Estimates from a network trained on simulations for real and hypothetical materials:

When Na4TlRh3O8 [R-3m] (at 300 K) is calculated with ML-DFT (r2SCAN), the frequency ω at which the normalized cumulative κ_L reaches 90% is 221 cm⁻¹.